Estimates, from a fitted model

Each compound, then its ML-estimated band gap [eV]
Cu2ZnSn0.87Ge0.13S4 (space group I-4) 1.6
Nd6Pb6C2Se3O16 2.3
NaGdP4O12 7.2
Gd0.96Y0.04In3S6 1.1
K3Al3Ge7Se20 2.4
Fe0.3Sr0.7Cu2Se2 1.3
Ba0.75Cd0.25O 3.3
K2BaGeS4 3.8
LaP0.8As0.2 0.38
Sb2Te1.73Se1.27 0.34
Cs0.7Rb0.3ErCuS3 2.0
CsBaAsSe4 2.0
KSbAs2Se6 1.5
Cs2Sn(GeSe3)2 1.9
Bi1.97Y0.03SI2O11 3.8
N0.85O0.15 3.8